Al (aluminum), Sc as a dilute alloying solute
functional: ML-r2SCAN meta-GGA
solution enthalpy referenced to the pure solute element: -1.2 eV

La8IrAg2 [C2/m], (001) surface
functional: ML-r2SCAN meta-GGA
E$_{surf}$: 0.8 J/m²

As$_2$AuNa$_5$ [P6$_3$/mmc]
functional: ML-r²SCAN+rVV10
conduction-band effective mass: 0.22 m₀

(310) CFe$_2$MnV$_3$ surface [Fd-3m]
functional: ML-r2SCAN meta-GGA
work function φ: 3.9 eV

hexagonal MoTe$_2$ (0001) with a Zr$_2$Ni (101) overlayer
functional: ML-r²SCAN+rVV10 with HSE06 band edges
remark: this method failed a lab check
barrier height Φ$_{Bn}$: 0.4 eV

ScInTe2 [I-42d], neutral Sc vacancy, Sc-rich
functional: ML-r²SCAN+rVV10
defect formation energy: 3.1 eV

C$_{13}$H$_{11}$BrF$_3$NO$_4$ [P-1]
functional: ML-r²SCAN+rVV10
conduction-band effective mass: 10 m₀

a-Fe$_{51}$B$_{22}$Al$_{22}$Ga$_5$
functional: ML-r2SCAN meta-GGA
remark: a learned potential made the glass
density ρ: 6.0 g/cm^3

In$_2$Ge$_2$O$_7$ (010)/Si (100), fit 2
functional: ML-r²SCAN+rVV10 with HSE06 band edges
E$_v$(film) - E$_v$(substrate): -3.4 eV

FeGe$_2$Zr$_2$ [C2/m], $\mathrm{V_{Zr}}^{×}$, zirconium chemical potential at its upper limit
functional: ML-r2SCAN meta-GGA
defect formation energy: 3.2 eV

AlGa$_2$N$_3$ [I-4m2], $\mathrm{V_{N}}$
functional: ML-r²SCAN+rVV10 with HSE06 band edges
remark: further charges may be stable
(0/−) CTL above the VBM: 3.6 eV

AlBPt$_6$Sr$_2$ [R-3m]
functional: ML-r2SCAN meta-GGA
ΔE$_f$: -0.8 eV atom⁻¹